Surrogate-model predictions

When a single Na interstitial next to substitutional S on the Si site in silicon is calculated with estimated HSE06 (remark: shallow levels aren't counted), the position of the +1/0 level above the VBM is 1.04 eV.
When In on Ti's site next to Nb on Ti's site in rutile TiO2 is calculated with ML-estimated HSE06 (remark: shallow levels aren't counted), the ε(+1/0) referenced to the valence band edge is 0.3 eV.
When the nearest-neighbour pair of a single Na interstitial and the O monovacancy in HfSiO4 (space group I41/amd) is calculated with ML-HSE06 (remark: shallow levels aren't counted), the 0/-1 ionization level above the VBM is 5.84 eV.
We ran estimated HSE06 on the Nb_Ga substitutional defect and the Mg-on-Ga substitution side by side in zinc-blende GaAs (space group F-43m) (remark: shallow levels aren't counted) and found that its ε(+1/0) above the valence band maximum is 0.67 eV.
We ran ML-predicted HSE06 on a nearest-neighbor pair of interstitial Ni and substitutional Y on the Hf sublattice in monoclinic HfO2 (remark: shallow levels aren't counted) and found that its ε(+2/+1) above the valence band maximum is 1.31 eV.
When a Ti_In substitution paired with a Ni atom at an interstitial site in bixbyite In2O3 is calculated with estimated HSE06 (remark: shallow levels aren't counted), the +3/+2 thermodynamic level (from VBM) is 1.77 eV.
We ran surrogate HSE06 on the Pd_Si-V_Si complex in 4H-SiC (space group P63mc) (remark: shallow levels aren't counted) and found that its thermodynamic -1/-2 level above the valence band is 1.85 eV.
We ran estimated HSE06 on F on Te's site next to I on Te's site in zinc-blende ZnTe (remark: shallow levels aren't counted) and found that its transition level above valence band (+2/0) is 1.21 eV.
When a complex of Cl substituting for O and Fe substituting for Zr in monoclinic ZrO2 is calculated with ML-predicted HSE06 (remark: shallow levels aren't counted), the transition level above valence band (-1/-2) is 5.16 eV.
When Zr substituting for Ga adjacent to a single Sr atom replacing Ga in wurtzite GaN (space group P63mc) is calculated with ML-predicted HSE06 (remark: shallow levels aren't counted), the ε(+1/0) − E_V is 0.32 eV.
We ran ML-predicted HSE06 on a complex of substitutional Au on the Ge sublattice and a Cl interstitial in germanium (remark: shallow levels aren't counted) and found that its transition level above valence band (-1/-2) is 0.73 eV.
We ran ML-HSE06 on the B_Mo-W_Mo complex in 2H-MoS2 (space group P63/mmc) (remark: shallow levels aren't counted) and found that its (0/-1) level measured from the valence band maximum is 0.24 eV.